Estimates for ideal, clean interfaces

When P-6m2 GaSe (0001) covered by P4/mbm Ta₃B₂ (110) is calculated with estimated r²SCAN+rVV10 (remark: this method failed a lab check: work of separation), the ideal work of separation (W_sep) is 1.37 J m⁻².

We ran estimated r²SCAN+rVV10 on Pm-3n V3Ge(100) on P4/nmm BaZrN2(001) (remark: this method failed a lab check: work of separation) and found that its ideal work of separation (W_sep) is 1.74 J m⁻².

When a NiAl (110)/OsO₂ (110) stack is calculated with estimated r²SCAN+rVV10 (remark: this method has passed no lab check, and failed one on pairs that react), the separation work is 2.54 J m⁻².

When Im-3m Fe(110) on I41/a SrAu2O4(110) is calculated with estimated r²SCAN+rVV10 (remark: this method failed a lab check: work of separation), the ideal work of separation (W_sep) is 3.6 J m⁻².

When I4/mcm Cr₅B₃ (101) covered by Pm-3m CoAl (110) is calculated with estimated r²SCAN+rVV10, the ideal work of separation (W_sep) is 4.68 J m⁻².

We ran estimated r²SCAN+rVV10 on P4/nmm TaMoN(001) on P-4m2 InGaP2(001) [zincblende (100)] (remark: this method failed a lab check: work of separation) and found that its ideal work of separation (W_sep) is 0.95 J m⁻².

We ran estimated r²SCAN+rVV10 on I4/mmm Pt2Si(112) on Pm-3m CoAl(110) and found that its ideal work of separation (W_sep) is 4.25 J m⁻².

We ran estimated r²SCAN+rVV10 on Pca2₁ ZrO₂ (100) covered by Im-3m W (110) (remark: this method failed a lab check: work of separation) and found that its ideal work of separation (W_sep) is 2.12 J m⁻².

When Fm-3m RbI (110) covered by P2₁/c La₂SiO₅ (100) is calculated with estimated r²SCAN+rVV10, the ideal work of separation (W_sep) is 0.48 J m⁻².

When P6₃/mmc ScAl₃C₃ (0001) covered by P6/mmm BaAg₅ (10-10) is calculated with estimated r²SCAN+rVV10 (remark: this method failed a lab check: work of separation), the ideal work of separation (W_sep) is 1.91 J m⁻².

We ran estimated r²SCAN+rVV10 on a La (001)/Li₂CO₃ (001) stack (remark: this method failed a lab check: a work of adhesion's change between two substrates) and found that its separation work is 0.43 J m⁻².

When P2₁/m TaSe₃ (001) covered by Fd-3m MgCu₂ (110) is calculated with estimated r²SCAN+rVV10, the ideal work of separation (W_sep) is 1.61 J m⁻².

When I-42d AgInS₂ (101) covered by P-3m1 Sc₂C (0001) is calculated with estimated r²SCAN+rVV10 (remark: this method failed a lab check: work of separation), the ideal work of separation (W_sep) is 2.92 J m⁻².

When Pna21 ZnCl2(110) on P4/mbm RbAlF4(100) is calculated with estimated r²SCAN+rVV10, the ideal work of separation (W_sep) is 0.53 J m⁻².

When Fd-3m LaRu2(111) on P4/mmm NbRu(101) is calculated with estimated r²SCAN+rVV10, the ideal work of separation (W_sep) is 3.37 J m⁻².

When Fm-3m LaS(100) on P63/mmc Cr2AlC(0001) is calculated with estimated r²SCAN+rVV10, the ideal work of separation (W_sep) is 2.11 J m⁻².